{"compound": "Ba₅O₁₀Sb₂", "space_group": "Cmc2₁, No. 36", "method": "ML-r2SCAN and r2SCAN+rVV10", "ε_∞": 3.70}
{"compound": "Na2Al2Tl2Te2O9", "space_group": "P-3", "method": "ML-HSE06 hybrid DFT", "predicted E_gap [eV]": 3.80}
{"compound": "amorphous Si41Se30Te29", "method": "ML-r2SCAN+rVV10", "remark": "a learned potential made the glass", "density (d) [g cm⁻³]": 3.72}
{"compound": "Al3Ag3MoS8", "space_group": "I-42d", "system": "Ag migration by the interstitial mechanism, charge: 1, path: the easiest", "method": "ML-HSE06 on a learned potential's paths", "E_mig [eV]": 0.12}
{"compound": "Mn₂Nb₃O₁₂Rb", "space_group": "Pbcm, No. 57", "method": "ML-r2SCANh", "remark": "without LO-TO splitting", "ω_max(Γ) [cm^-1]": 967}
{"compound": "Zr2VAl3", "space_group": "P4/mmm", "method": "ML-r2SCAN meta-GGA", "predicted E_gap [eV]": 0.00}
{"compound": "AlCaCl₇Ge", "space_group": "P3, No. 143", "method": "ML-r2SCAN+rVV10", "remark": "without LO-TO splitting", "ω_max(Γ) [cm^-1]": 465}
{"compound": "As2H4Pd2Pt", "space_group": "P-3m1", "method": "ML-DFT (PBEsol)", "predicted E_gap [eV]": 0.00}